These calculated values have been blurred a little, so none is exact

α-Al2O3, Ge_Al-Ge_Al pair; approximate HSE06; binding energy (positive if they attract) (Ge_Al(-1) + Ge_Al(-1) → Ge_Al–Ge_Al(-2)) -0.11 eV